Surrogate-model predictions

formula  space group  case  theory  result
SiC  F-43m  +3 state of Bi_Si–V_Si pair, 3C  ML-r2SCAN  migration energy 6.76 eV
SiGe  F-43m  interstitial Zr diffusion, ordered zinc-blende, charge +2  ML-estimated r2SCAN  rate-limiting migration barrier 1.9 eV
SnO2  P42/mnm  0 state of C_i, rutile  ML-r2SCAN  diffusion barrier 1.81 eV
rhombohedral LaAlO3  -  Mn(i)^0  surrogate r2SCAN  long-range migration barrier 1.23 eV